Estimated by a model fitted to DFT

{"compound": "Pmmn Cu3Al (001) on a P4/nmm indium bismuthide (001) substrate", "method": "estimated r²SCAN+rVV10", "work of interfacial separation [J/m2]": 1.2}